Estimated by a model fitted to DFT

Compound & Method & Remark & Result \\
\hline
film of NaInS$_{2}$(10$\bar{1}$4) on MnSe(100) & ML-r²SCAN+rVV10 & - & work per unit area to separate the interface into two free surfaces 1.01 J/m^2 \\
film of NiSi$_{2}$(111) on Cs(110) & ML-r²SCAN+rVV10 & - & work per unit area to separate the interface into two free surfaces 1 J/m^2 \\
film of MoP$_{2}$(010) on SiO$_{2}$(001) [I$\bar{4}$2d] & ML-r²SCAN+rVV10 & this method failed a lab check: work of separation & work per unit area to separate the interface into two free surfaces 1.41 J/m^2 \\
film of V$_{3}$B$_{4}$(001) on MnIr(110) & ML-r²SCAN+rVV10 & - & work per unit area to separate the interface into two free surfaces 4.85 J/m^2 \\
film of ErSb(100) on SnTe(100) & ML-r²SCAN+rVV10 & this method failed a lab check: work of separation & work per unit area to separate the interface into two free surfaces 1.01 J/m^2 \\
film of LaRh$_{2}$(110) on Ti$_{6}$Ge$_{5}$(010) & ML-r²SCAN+rVV10 & - & work per unit area to separate the interface into two free surfaces 3.75 J/m^2 \\
P-6m2 WN(10-10) on P43212 Cu2S(101) & ML-r²SCAN+rVV10 & this method failed a lab check: work of separation & work per unit area to separate the interface into two free surfaces 0.69 J/m^2 \\
Fm-3m Cu(111) on I4/mcm KInTe2(100) & ML-r²SCAN+rVV10 & this method failed a lab check: work of separation & work per unit area to separate the interface into two free surfaces 0.8 J/m^2 \\
film of Ti(0001) on SiTe$_{2}$(10$\bar{1}$0) & ML-r²SCAN+rVV10 & - & work per unit area to separate the interface into two free surfaces 2.87 J/m^2 \\
Cmcm CsCuO(010) on P63/mmc Al5C3N(0001) & ML-r²SCAN+rVV10 & - & work per unit area to separate the interface into two free surfaces 0.35 J/m^2 \\
film of PrH$_{2}$(111) on In(101) & ML-r²SCAN+rVV10 & - & work per unit area to separate the interface into two free surfaces 1.18 J/m^2 \\
film of Mo$_{3}$Ga(100) on ScTaO$_{4}$(010) & ML-r²SCAN+rVV10 & this method failed a lab check: work of separation & work per unit area to separate the interface into two free surfaces 1.82 J/m^2 \\
film of TiSi$_{2}$(010) [Cmcm] on rhombohedral InSe(0001) & ML-r²SCAN+rVV10 & this method failed a lab check: work of separation & work per unit area to separate the interface into two free surfaces 1.05 J/m^2 \\
film of MoN(10$\bar{1}$0) on KMnF$_{3}$(100) & ML-r²SCAN+rVV10 & this method failed a lab check: work of separation & work per unit area to separate the interface into two free surfaces 1.79 J/m^2 \\
SrO(110) with a Ta(110) overlayer & ML-r²SCAN+rVV10 & this method failed a lab check: a work of adhesion's change between two substrates & reversible work per unit area to separate the interface into two free surfaces 2.26 J/m^2 \\
Ta$_{2}$Si(112) with a Cr(110) overlayer & ML-r²SCAN+rVV10 & this method has passed no lab check, and failed one on pairs that react & reversible work per unit area to separate the interface into two free surfaces 4.09 J/m^2 \\